At the ML-r2SCAN+rVV10 with HSE06 band edges level, hexagonal Ti(10-10) on cubic Li2Se(111) (remark: this method failed a lab check) shows a ΦBn of 0.7 eV.
According to ML-r2SCAN+rVV10 with HSE06 band edges, cubic ScS(100) on hexagonal MoS2(0001) (remark: this method failed a lab check) has a ΦBn of 0.3 eV.
According to ML-r2SCAN+rVV10 with HSE06 band edges, P63/mmc MnAs(10-10) on I41/a CaMoO4(001) (remark: this method failed a lab check) has a ΦBn of 0.8 eV.
According to ML-r2SCAN+rVV10 with HSE06 band edges, rutile-type IrO2(100) on orthorhombic CaSc2O4(001) (remark: this method failed a lab check) has a ΦBn of 3.2 eV.
According to ML-r2SCAN+rVV10 with HSE06 band edges, P-6m2 TaN(11-20) on P21/c La2SiO5(100), fit 2 (remark: this method failed a lab check) has a ΦBn of 1.7 eV.
According to ML-r2SCAN+rVV10 with HSE06 band edges, cubic TiN(100) on monoclinic BaBiO3(10-1) (remark: this method failed a lab check) has a ΦBn of -0.2 eV.
According to ML-r2SCAN+rVV10 with HSE06 band edges, face-centered cubic Al(111) on chalcopyrite CuInTe2(001) (remark: this method failed a lab check) has a ΦBn of 0.6 eV.
According to ML-r2SCAN+rVV10 with HSE06 band edges, 3C-Ag(111) on tetragonal BaAl2Te4(100) (remark: this method failed a lab check) has a ΦBn of 0.3 eV.
At the ML-r2SCAN+rVV10 with HSE06 band edges level, tetragonal Ti5Te4(110) on monoclinic ZrO2(11-1), lattice match 3 (remark: this method failed a lab check) shows a ΦBn of 0.8 eV.
At the ML-r2SCAN+rVV10 with HSE06 band edges level, WC-type ZrTe(10-10) on cubic BAs(110) (remark: this method failed a lab check) shows a ΦBn of 1.2 eV.
According to ML-r2SCAN+rVV10 with HSE06 band edges, oP10-CrB4(001) on cubic SrTiO3(100) (remark: this method failed a lab check) has a ΦBn of 0.4 eV.
At the ML-r2SCAN+rVV10 with HSE06 band edges level, hexagonal La(0001) on tetragonal Cu2ZnGeSe4(001) (remark: this method failed a lab check) shows a ΦBn of 0.3 eV.
According to ML-r2SCAN+rVV10 with HSE06 band edges, Cmce Ga(111) on I-42d MgSiAs2(100), fit 2 (remark: this method failed a lab check) has a ΦBn of 1.0 eV.
According to ML-r2SCAN+rVV10 with HSE06 band edges, cubic TiN(100) on rhombohedral MoS2(0001), lattice match 2 (remark: this method failed a lab check) has a ΦBn of 0.3 eV.
At the ML-r2SCAN+rVV10 with HSE06 band edges level, Fm-3m HoAs(100) on P-3m1 Ge2Sb2Te5(0001) (remark: this method failed a lab check; 4f levels left out) shows a ΦBn of 0.0 eV.
At the ML-r2SCAN+rVV10 with HSE06 band edges level, tetragonal Ba2Nb5O9(001) on SiO2(001) (I-42d) (remark: this method failed a lab check) shows a ΦBn of 2.3 eV.